Neural-network predictions for possibly hypothetical materials.

At the ML-r²SCAN level, KLa2AuO4 (P-3m1) (remark: without LO-TO splitting) shows a maximum zone-center phonon frequency (no LO-TO splitting) of 623 cm-1.